Please note that all values here are machine-learned estimates of the indicated method's results, not actual calculations or measurements. Some random noise has been added.

[ML-estimated HSE06] The pair binding energy (> 0 is attractive) for neutral defects for Bi on As's site next to Sr on In's site in CuAu-I ordered InGaAs2 (P-4m2, an ordered alloy) is 0.3 eV.
According to ML-estimated HSE06, the E_b (neutral pair from neutral constituents, energy cost of separating the pair) for the P–O complex (P_S–O_S) in 2H-WS2 equals 0.1 eV.
We consider Be_Si–Crᵢ in Si₂N₂O (disilicon dinitride oxide) (Cmc2₁), for which the ML-estimated HSE06 E_bind (isolated defects minus complex) for neutral defects is 5.8 eV.
ML-estimated HSE06 puts the pairing energy (neutral pair from neutral constituents, energy cost of separating the pair) for interstitial B next to interstitial S in hexagonal La2O3 (P-3m1) at 5.83 eV.
Modelling N at the Te position next to Cl at the Te position in zinc-blende ZnTe with ML-estimated HSE06, one finds that the binding energy (positive if they attract) (between neutral defects) is 2.1 eV.
ML-estimated HSE06 predicts the binding energy Eb (neutral pair from neutral constituents, positive if bound) for F on Te's site next to In on Cd's site in zinc-blende CdTe (F-43m) to be 0.56 eV.
ML-estimated HSE06 predicts the binding energy (positive if they attract) (between neutral defects) for Br on S's site next to Sn on Mo's site in 2H-MoS2 (P63/mmc) to be about 1.45 eV.
The neutral-pair binding energy for an adsorbed Pt atom adjacent to a single Mn adatom in single-layer MoSe2, according to ML-estimated HSE06, is about 0.95 eV.
With the ML-estimated HSE06 functional, the association energy (energy cost of separating the pair) for neutral defects for a H–Mn defect pair (H_N–Mn_Al) in 2H-AlN works out to 1.1 eV.
ML-estimated HSE06 puts the E_bind for neutral pair from neutral constituents (energy cost of separating the pair) for the Ge–B complex (Ge_Si–B_i) in 4H-SiC at about 0.9 eV.
Going by ML-estimated HSE06, the association energy (neutral defects, energy released on pairing) for a defect pair of a Si atom occupying an O lattice site and an interstitial Ti atom in θ-aluminum(III) oxide (C2/m) should be 3.9 eV.
According to ML-estimated HSE06, the binding energy for neutral defects (positive if bound) for interstitial Co next to interstitial Pd in cubic BAs (F-43m) equals 1.4 eV.
Note on Be on Si's site next to interstitial Pt in 3C-SiC (F-43m): pairing energy (neutral defects, energy cost of separating the pair) with ML-estimated HSE06 is 5.6 eV.
In the ML-estimated HSE06 description of a vacancy of N next to interstitial Ag in h-BN (P63/mmc), the pairing energy (neutral defects, > 0 is attractive) is 3.99 eV.
Property: binding energy (positive if they attract) (between neutral defects); system: an In–H defect pair (In(Ga)–Hᵢ) in alpha-gallium mononitride; ML-estimated HSE06 value: 1.47 eV.
If you need the complex binding energy (sum of the two neutral formation energies minus that of the neutral pair) for the nearest-neighbour configuration of substitutional Zr on the Te site and an adsorbed Hf atom in single-layer MoTe2, ML-estimated HSE06 gives about 1.0 eV.
We report the ML-estimated HSE06 complex binding energy for neutral defects (> 0 is attractive) for Sr_La-Ti_Al in rhombohedral AlLaO3 as about 4.49 eV.
Density functional theory with ML-estimated HSE06 puts the binding energy (positive if they attract) (between neutral defects) for S on N's site next to interstitial Hf in BN (F-43m) at about -0.1 eV.
